Neural-network predictions for known or invented materials (not simulated directly).

ZnSiSb2 (space group I-42d), Zn and Si on each other's sites, charge: 0
functional: ML-DFT-r2SCAN
antisite pair formation energy (nearby sites): 0.66 eV